ML estimates (not simulated directly)

Q: What does ML-r2SCAN+rVV10 give for the (10-12) surface of Ba2La4Sc2SnSe12 (P3) (from the bulk band edges)?
A: The VBM depth below vacuum is 4.7 eV.

Q: What does ML-r²SCAN give for Cu3Tc on top of SiO2 (remark: a learned potential made the glass; this method failed a lab check)?
A: The gate electrode EWF is 4.1 eV.